Predictions of a model fitted to DFT for real and hypothetical materials (not calculations)

Q: What does ML-r2SCAN+rVV10 with HSE06 band edges give for P-1 Mg2V2O7(001) on Fm-3m Li2S(110)?
A: The valence-band offset (film minus the substrate) is -2.5 eV.

Task: estimate the ML-r2SCAN+rVV10 with HSE06 band edges result for a rhombohedral KLuS2 (10-14)/α-SrBr2 (100) junction.
Answer: valence-band offset (film minus the substrate) 1.3 eV

Q: What does ML-r2SCAN+rVV10 with HSE06 band edges give for P63/mmc Li3P(0001) on P212121 KAs(010)?
A: The valence-band offset (film minus the substrate) is -0.4 eV.

Q: What does ML-r2SCAN+rVV10 with HSE06 band edges give for a tetragonal TlInSe2 (100)/tetragonal CsN3 (101) junction, fit 2?
A: The valence-band offset (film minus the substrate) is 1.0 eV.

Task: estimate the ML-r2SCAN+rVV10 with HSE06 band edges result for P21/m ZrSe3(001) on P42/mnm TiO2(110).
Answer: valence-band offset (film minus the substrate) 2.3 eV

Q: What does ML-r2SCAN+rVV10 with HSE06 band edges give for F-43m ZnS(110) on P63/mmc WSe2(0001)?
A: The valence-band offset (film minus the substrate) is -1.6 eV.

Q: What does ML-r2SCAN+rVV10 with HSE06 band edges give for a cubic InP (100)/cubic SrS (100) junction?
A: The valence-band offset (film minus the substrate) is 1.4 eV.

Task: estimate the ML-r2SCAN+rVV10 with HSE06 band edges result for a cubic InP (110)/monoclinic BiVO4 (110) junction, fit 2.
Answer: valence-band offset (film minus the substrate) 1.7 eV

Task: estimate the ML-r2SCAN+rVV10 with HSE06 band edges result for P3121 BaZnO2(10-10) on P4/mmm K2PdCl4(201).
Answer: valence-band offset (film minus the substrate) 1.1 eV

Task: estimate the ML-r2SCAN+rVV10 with HSE06 band edges result for Fm-3m ScN(100) on R-3m KErTe2(10-14) (remark: 4f levels left out).
Answer: valence-band offset (film minus the substrate) -0.3 eV

Task: estimate the ML-r2SCAN+rVV10 with HSE06 band edges result for a cubic MgAl2O4 (110)/rhombohedral InF3 (0001) junction.
Answer: valence-band offset (film minus the substrate) 3.0 eV

Q: What does ML-r2SCAN+rVV10 with HSE06 band edges give for P21 HfZrO4(001) [ferroelectric hafnia (100)] on I-42d MgGeP2(110)?
A: The valence-band offset (film minus the substrate) is -3.2 eV.